All results below come from a machine-learned surrogate that estimates what the named method would give; none is a calculation or measurement. Some random noise has been added.

For the segregation energy (final minus initial energy as the dopant leaves the semiconductor interior for the best interface site) of an interstitial C atom located at the Ge(111)/NiSi boundary (remark: an idealized interface), ML-predicted r²SCAN yields -1.71 eV.
ML-predicted r²SCAN predicts the segregation energy (dopant energy at the best interface site minus that inside the semiconductor) for an interstitial Ag atom placed at the YGa-on-Si(111) interface (remark: an idealized interface) to be about -4.5 eV.
What does ML-predicted r²SCAN give for the interface segregation energy (referenced to the dopant inside the semiconductor, negative if the best interface site attracts it) of an extra Co atom between lattice sites at the interface that Si(100) forms with Zn (remark: an idealized interface)? about -1.2 eV.
Estimated interface segregation energy (lowest-energy interface site minus semiconductor bulk site) for a single Cr interstitial at an interface site in the CuAl/Si(100) stack (remark: an idealized interface) (ML-predicted r²SCAN): about -1.5 eV.
Question: For interstitial Na located at the Si(100)/RhBi boundary (remark: an idealized interface), what is the segregation energy (best interface site versus semiconductor bulk, negative values favour pile-up) in ML-predicted r²SCAN? Answer: -2.5 eV.
The ML-predicted r²SCAN interface segregation energy (lowest-energy interface site minus semiconductor bulk site) for one Zn atom in an interstitial position at the interface that Si(110) forms with LaGe (relaxed from COD 7222537) (remark: an idealized interface) is -2.4 eV.
Note that the ML-predicted r²SCAN interfacial segregation energy for Zn on the Si sublattice at the interface of Si(111) with an overlayer of Sn (white tin) (remark: an idealized interface) is -1.21 eV.
